Approximate values from a learned model for possibly hypothetical materials (not first-principles results):

compound	space group	system	functional	remark	result
orthorhombic K₂PtS₂(001)/tetragonal MgF₂(101) interface	-	-	ML-r²SCAN+rVV10 with HSE06 band edges	-	VBM of K₂PtS₂ relative to MgF₂ 7.0 eV
Ag₁₂Al₁₀Sc₅Zn	I4/mmm, tetragonal	-	ML-r2SCAN	-	modulus of rigidity 45 GPa
Bi₈Li₆S₁₁Se₁₃Sn₃Zn₃	C2/m, monoclinic	-	ML-r²SCAN+rVV10	without LO-TO splitting	highest phonon wavenumber at q = 0 (without LO–TO splitting) 386 1/cm
Cu₂GaSc	P6₃/mmc, hexagonal	-	ML-r2SCAN	-	plasma energy ħω_p 4.7 eV
silver dicyanamide (AgC₂N₃)	P2₁/m, monoclinic	(010) facet	ML-r2SCAN	-	ionisation energy 6.2 eV
film of MoRh₃ on InP(110)	-	-	ML-r²SCAN with HSE06 band edges	this method failed a lab check	Schottky barrier Φn 0.4 eV
AgAlCd₆Se₆Te₂	Cm, monoclinic	-	ML-r2SCAN	-	estimated E_gap 0.8 eV
tetragonal CdSnP₂(100)/cubic BeSe(100) interface	-	-	ML-r²SCAN+rVV10 with HSE06 band edges	-	VBM of CdSnP₂ relative to BeSe 0.6 eV